These calculated values have been blurred a little, so none is exact

Q: What does approximate HSE06 give for La on Hf's site next to Sr on Hf's site in Hf0.5Zr0.5O2 in hafnia's polar orthorhombic form, with Hf and Zr in alternate (001) planes (remark: the host may rearrange around La_Hf–Sr_Hf(-1))?
A: The charge transition level (0/-1) below the conduction band minimum is 4.83 eV.

Q: What does approximate HSE06 give for Si on the C sublattice adjacent to a single Si atom replacing C in diamond?
A: The +1/0 thermodynamic level below the CBM is 4.6 eV.

Task: estimate the approximate HSE06 result for an Al atom occupying a Ga site paired with Cd replacing a Ga atom in wurtzite GaN.
Answer: transition level below conduction band (0/-1) 2.69 eV

Q: What does approximate HSE06 give for Cl on O's site next to F on O's site in alpha-Al2O3?
A: The +2/0 transition level relative to the CBM (downward) is 1 eV.

Q: What does approximate HSE06 give for Sc in place of one Zr atom next to a V_O vacancy in monoclinic ZrO2?
A: The CBM-referenced depth of ε(+1/0) is 1.2 eV.

Task: estimate the approximate HSE06 result for B on Al's site next to interstitial N in wurtzite AlN.
Answer: transition level below conduction band (+3/+2) 5.59 eV